{"formula": "SrMgP3O2N5", "sg": "P21/c", "case": "Li on Sr's site", "xc": "ML-r2SCAN with HSE06 band edges", "remark": "further charges may be stable", "(-/0) defect level above the top of the valence band [eV]": 1.03}
{"formula": "SrLiP", "sg": "P63/mmc", "case": "strontium-site vacancy", "xc": "ML-r2SCAN with HSE06 band edges", "remark": "further charges may be stable", "(-/0) defect level above the top of the valence band [eV]": 0.05}
{"formula": "Li8N2S", "sg": "I41md", "case": "lithium-site vacancy", "xc": "ML-HSE06 hybrid DFT", "remark": "further charges may be stable", "(-/0) defect level above the top of the valence band [eV]": 0.55}
{"formula": "Y3AlO6", "sg": "Cmc21", "case": "substitutional antimony on the oxygen site", "xc": "ML-r2SCAN with HSE06 band edges", "remark": "further charges may be stable", "(-/0) defect level above the top of the valence band [eV]": 3.40}
{"formula": "In3SbSe6", "sg": "P-1", "case": "antimony-on-selenium antisite", "xc": "ML-r2SCAN with HSE06 band edges", "remark": "further charges may be stable", "(-/0) defect level above the top of the valence band [eV]": 0.63}
{"formula": "Ti2CoIrSb2", "sg": "Pm", "case": "substitutional boron on the titanium site", "xc": "ML-r2SCAN with HSE06 band edges", "remark": "further charges may be stable", "(-/0) defect level above the top of the valence band [eV]": 0.34}
{"formula": "PrOCl", "sg": "P4/nmm", "case": "interstitial Cl", "xc": "ML-HSE06 hybrid DFT", "remark": "further charges may be stable; 4f levels left out", "(-/0) defect level above the top of the valence band [eV]": 2.11}
{"formula": "MgAs2", "sg": "P43212", "case": "magnesium-site vacancy", "xc": "ML-HSE06 hybrid DFT", "remark": "further charges may be stable", "(-/0) defect level above the top of the valence band [eV]": 0.61}
{"formula": "Ba2B4Se13", "sg": "P21/c", "case": "substitutional nitrogen on the selenium site", "xc": "ML-HSE06 hybrid DFT", "remark": "further charges may be stable", "(-/0) defect level above the top of the valence band [eV]": 0.80}
{"formula": "Ba2TiS4", "sg": "P21/m", "case": "Co on Ti's site", "xc": "ML-r2SCAN+rVV10 with HSE06 band edges", "remark": "further charges may be stable", "(-/0) defect level above the top of the valence band [eV]": 1.54}
{"formula": "DyPS4", "sg": "I41/acd", "case": "substitutional promethium on the dysprosium site", "xc": "ML-HSE06 hybrid DFT", "remark": "further charges may be stable; 4f levels left out", "(-/0) defect level above the top of the valence band [eV]": 3.10}
{"formula": "LaYGa2O6", "sg": "I41", "case": "substitutional fluorine on the oxygen site", "xc": "ML-HSE06 hybrid DFT", "remark": "further charges may be stable", "(-/0) defect level above the top of the valence band [eV]": 4.89}
{"formula": "Cs3NaW2S8", "sg": "P-1", "case": "substitutional nickel on the sodium site", "xc": "ML-r2SCAN with HSE06 band edges", "remark": "further charges may be stable", "(-/0) defect level above the top of the valence band [eV]": 2.58}
{"formula": "CuZn2GaSe4", "sg": "I-42m", "case": "substitutional nitrogen on the selenium site", "xc": "ML-r2SCAN with HSE06 band edges", "remark": "further charges may be stable", "(-/0) defect level above the top of the valence band [eV]": 0.22}
{"formula": "Be2Ge2As3P", "sg": "C2", "case": "substitutional oxygen on the phosphorus site", "xc": "ML-HSE06 hybrid DFT", "remark": "further charges may be stable", "(-/0) defect level above the top of the valence band [eV]": 0.64}
{"formula": "BaAg2SnSe4", "sg": "I222", "case": "substitutional aluminum on the tin site", "xc": "ML-HSE06 hybrid DFT", "remark": "further charges may be stable", "(-/0) defect level above the top of the valence band [eV]": 0.03}
{"formula": "MgWO4", "sg": "P2/c", "case": "Mo on W's site", "xc": "ML-HSE06 hybrid DFT", "remark": "further charges may be stable", "(-/0) defect level above the top of the valence band [eV]": 3.68}
{"formula": "MgSO4", "sg": "Cmcm", "case": "substitutional carbon on the oxygen site", "xc": "ML-HSE06 hybrid DFT", "remark": "further charges may be stable", "(-/0) defect level above the top of the valence band [eV]": 4.85}
{"formula": "AgPtO2", "sg": "P2/m", "case": "hydrogen interstitial", "xc": "ML-DD-RSH-CAM", "remark": "further charges may be stable", "(-/0) defect level above the top of the valence band [eV]": 2.01}
{"formula": "BaSe3", "sg": "P-421m", "case": "Cl on Se's site", "xc": "ML-r2SCAN+rVV10 with HSE06 band edges", "remark": "further charges may be stable", "(-/0) defect level above the top of the valence band [eV]": 1.06}
{"formula": "In2TeO6", "sg": "P42/mnm", "case": "indium-on-tellurium antisite", "xc": "ML-r2SCAN with HSE06 band edges", "remark": "further charges may be stable", "(-/0) defect level above the top of the valence band [eV]": 0.83}
{"formula": "Zn2Si2AsP3", "sg": "C2", "case": "substitutional carbon on the phosphorus site", "xc": "ML-r2SCAN with HSE06 band edges", "remark": "further charges may be stable", "(-/0) defect level above the top of the valence band [eV]": 0.02}
{"formula": "BaTe2", "sg": "I4/mcm", "case": "Sb on Te's site", "xc": "ML-r2SCAN+rVV10 with HSE06 band edges", "remark": "further charges may be stable", "(-/0) defect level above the top of the valence band [eV]": 0.21}